Estimated by a model fitted to DFT

Crystal  Space group  System  Functional  Remark  Result
wurtzite AlN  -  first-neighbour pair formed by the As-on-N substitution and Al occupying one N site  ML-predicted HSE06  shallow levels aren't counted  E(-1/-2) − E_VBM 4.8 eV
cubic Y2O3  Ia-3  nearest-neighbor pair of Te at an O site and a B_Y substitution  ML-HSE06  -  binding energy (positive if they attract) (B_Y(+1) + Te_O(+3) → B_Y–Te_O(+4)) 2.94 eV
SiC  P63mc  S_Si–V_Si complex with charge 0, 4H  estimated r2SCAN  -  migration energy 5.17 eV
α-Al2O3  R-3c  one Li atom in an interstitial position as a nearest neighbour of C on the O sublattice  ML-estimated HSE06  -  defect-pair binding energy for C_O(-1) + Li_i(+1) → C_O–Li_i(0) 1.06 eV
β-Si3N4  -  complex of a Na_Si substitution and oxygen at a nitrogen site  ML-estimated HSE06  -  charge-conserving binding energy for Na_Si(-2) + O_N(+1) → Na_Si–O_N(-1) 2.93 eV
β-Ga2O3  -  Cr interstitial adjacent to one W atom in place of a host Ga atom  ML-estimated HSE06  -  charge-neutral pair binding energy 0.65 eV
zinc-blende InP  -  +1 state of the Ti interstitial  ML-r2SCAN  -  diffusion barrier 1.33 eV
α-quartz SiO2  -  complex of a single Al atom replacing Si and interstitial C at nearest-neighbour separation  ML-estimated HSE06  shallow levels aren't counted  (+1/0) level measured from the valence band maximum 3.49 eV
HfO2  Pca21  tungsten atom occupying a hafnium site paired with a chromium atom at an interstitial site  ML-HSE06  -  binding energy (attraction positive) for W_Hf(0) + Cr_i(+1) → W_Hf–Cr_i(+1) 0.71 eV
α-quartz GeO2  P3121  N replacing an O atom beside substitutional C on the O sublattice  ML-predicted HSE06  -  binding energy (Fermi level at the conduction band's bottom) -0.6 eV
c-In2O3  -  S at a site normally held by O with one Ge atom in place of a host In atom as its nearest neighbour  ML-estimated HSE06  -  binding energy (positive if they attract) (Ge_In(+1) + S_O(+4) → Ge_In–S_O(+5)) -0.56 eV
monoclinic ZrO2  P21/c  Fe_Zr-F_i pair  ML-estimated HSE06  shallow levels aren't counted  -1/-2 charge-state transition energy above the VBM 1.87 eV
h-BN  P63/mmc  Sr-on-B substitution and one Sb atom in place of a host B atom on neighbouring sites  estimated HSE06  -  neutral binding energy 2.07 eV
HfZrO4  Pc  Si on the Hf sublattice next to one F atom in place of a host O atom, an ordered alloy  ML-HSE06  -  equilibrium binding energy at the conduction band's bottom 1.11 eV
wurtzite GaN  P63mc  substitutional P on the Ga sublattice beside As replacing a Ga atom  ML-estimated HSE06  shallow levels aren't counted  transition level below conduction band (+2/+1) 0.32 eV
Sc2O3  -  0 state of Co on interstitial sites, bixbyite  ML-r2SCAN  -  hopping barrier for long-range diffusion 0.72 eV